formula & space group & case & method & result \\
\hline
SrCu2Se3 & P21/m & - & ML-r2SCAN & lowest plasmon 10.5 eV \\
Ca$_{4}$B$_{3}$N$_{4}$ & P-1 & - & ML-r2SCAN & interband ε2 (5 eV) 3.11 \\
InRuMoZn & Pmmm & - & ML-r2SCAN & formation energy with spin-orbit coupling 0.01 eV/atom \\
LaPt$_{6}$Al$_{4}$ & P-6m2 & - & ML-LDA & volume 15.8 Å³ per atom \\
Zr$_{3}$SnCu$_{2}$ & Cmmm & - & ML-r2SCAN & permittivity at 633 nm (ε2) 16.7 \\
BaCo$_{2}$(GeO$_{4}$)$_{2}$ & P-3 & - & ML-r2SCAN+U & magnon bandwidth 8.3 meV \\
strontium orthogermanate (Sr$_{2}$GeO$_{4}$) & Fd-3m & at 300 K & ML-r2SCAN & heat capacity weighted anharmonic linewidth percent of frequency 2.87 \\
SrAm(CN$_{2}$)Cl$_{2}$ & Cm & - & ML-r2SCAN shifted to the HSE06 gap + spin-orbit coupling & birefringence at long wavelengths 0.29 \\
SbMgFe2F6 & R3 & - & ML-r2SCAN+U & mean sound speed 2.47 km/s \\
PdTaSe$_{2}$ & P6$_{3}$/mmc & - & ML-r2SCAN & states at Fermi level with spin-orbit coupling 0.535 per eV per atom \\
cadmium selenide (CdSe) & P4$_{2}$/nmc & - & ML-r2SCAN & electronic polarisability 9.1 Å³ per formula unit \\
NaYFeH$_{6}$ & F-43m & at 300 K & ML-r2SCAN & median free path (heat carriers) 50 nm \\